At the ML-r²SCAN+rVV10 level, orthorhombic In3PTe2Se (space group Pmn21) (evaluated at temperature T = 300 K) shows an isotopically pure lattice thermal conductivity of 2.82 W/(m K).
At the ML-r²SCAN+rVV10 level, trigonal Y6HfTe5Se6 (space group P312) (temperature: 300) shows a mean lattice thermal conductivity with one isotope of each element at 300 K by the Boltzmann equation in r2SCAN of 2.18 W/(m K).
At the ML-DFT (r2SCAN) level, cubic ZnIn2Se4 (space group Fd-3m) shows a mean lattice thermal conductivity with one isotope of each element at 300 K by the Boltzmann equation in r2SCAN of 3.8 W/(m K).
At the ML-DFT (r2SCAN) level, rhombohedral Sr2CuO2Cl (space group R-3m) (evaluated at temperature T = 300 K) shows an isotopically pure lattice thermal conductivity of 5.7 W/(m K).
At the ML-DFT (r2SCAN) level, orthorhombic BaDyCuTe3 (space group Cmcm) (temperature: 300) shows a mean lattice thermal conductivity with one isotope of each element at 300 K by the Boltzmann equation in r2SCAN of 1.41 W/(m K).
At the ML-DFT (r2SCAN) level, trigonal Ba3CaRu2O9 (space group P-3m1) (evaluated at temperature T = 300 K) shows an isotopically pure lattice thermal conductivity of 4.7 W/(m K).
At the ML-DFT (r2SCAN) level, monoclinic Y11Ga20CrO48 (space group C2) (temperature: 300) shows a mean lattice thermal conductivity with one isotope of each element at 300 K by the Boltzmann equation in r2SCAN of 6.4 W/(m K).
According to ML-DFT (r2SCAN), monoclinic K2SnBr6 (evaluated at temperature T = 300 K) has an isotopically pure lattice thermal conductivity of 0.33 W/(m K).
According to ML-r²SCAN+U, CoRePdO6 (space group P-31c) (at 300 K) has an isotopically pure lattice thermal conductivity of 8.1 W/(m K).
According to ML-DFT (r2SCAN), orthorhombic PbPdP2O7 (space group Pnma) (evaluated at temperature T = 300 K) has an isotopically pure lattice thermal conductivity of 1.49 W/(m K).
According to ML-DFT (r2SCAN), monoclinic PbGaTaO5 (space group C2/c) (evaluated at temperature T = 300 K) has an isotopically pure lattice thermal conductivity of 2.12 W/(m K).
At the ML-r²SCAN+rVV10 level, monoclinic Ba14Na8Al7BiSe2S28 (space group P21/m) (evaluated at temperature T = 300 K) shows an isotopically pure lattice thermal conductivity of 0.71 W/(m K).
At the ML-DFT (r2SCAN) level, monoclinic CdZn4O5 (space group Cc) (evaluated at temperature T = 300 K) shows an isotopically pure lattice thermal conductivity of 12.8 W/(m K).
According to ML-r²SCAN+rVV10, tetragonal Mn2MgSnTe4 (space group I-42m) (evaluated at temperature T = 300 K) has an isotopically pure lattice thermal conductivity of 1.96 W/(m K).
According to ML-DFT (r2SCAN), orthorhombic Sr3TeS2 (space group Immm) has a mean lattice thermal conductivity with one isotope of each element at 300 K by the Boltzmann equation in r2SCAN of 4.9 W/(m K).
At the ML-DFT (r2SCAN) level, KCaPO4 (space group Pnma) shows a mean lattice thermal conductivity with one isotope of each element at 300 K by the Boltzmann equation in r2SCAN of 1.93 W/(m K).
At the ML-DFT (r2SCAN) level, triclinic Rb3Be6Ge6As3P20 (space group P-1) (evaluated at temperature T = 300 K) shows an isotopically pure lattice thermal conductivity of 4.5 W/(m K).
According to ML-r²SCAN+rVV10, cubic Dy2GeSe4 (space group Fd-3m) (evaluated at temperature T = 300 K) has an isotopically pure lattice thermal conductivity of 1.55 W/(m K).
At the ML-r²SCAN+rVV10 level, rhombohedral Cu3VSeS3 (space group R3m) shows a mean lattice thermal conductivity with one isotope of each element at 300 K by the Boltzmann equation in r2SCAN of 9.6 W/(m K).
According to ML-r²SCAN+rVV10, triclinic SiSe (space group P1) (evaluated at temperature T = 300 K) has an isotopically pure lattice thermal conductivity of 6.5 W/(m K).
At the ML-DFT (r2SCAN) level, tetragonal K3PdH5 (space group P4/mbm) (temperature: 300) shows a mean lattice thermal conductivity with one isotope of each element at 300 K by the Boltzmann equation in r2SCAN of 1.18 W/(m K).
According to ML-r²SCAN+U, orthorhombic CuCa2(VO4)3 (space group Pnc2) (evaluated at temperature T = 300 K) has an isotopically pure lattice thermal conductivity of 1.66 W/(m K).
According to ML-DFT (r2SCAN), hexagonal MgAl2N2 (space group P63/mmc) (temperature: 300) has a mean lattice thermal conductivity with one isotope of each element at 300 K by the Boltzmann equation in r2SCAN of 38 W/(m K).
According to ML-r²SCAN+rVV10, MgBeSi2As4 (space group I-4) has a mean lattice thermal conductivity with one isotope of each element at 300 K by the Boltzmann equation in r2SCAN of 33 W/(m K).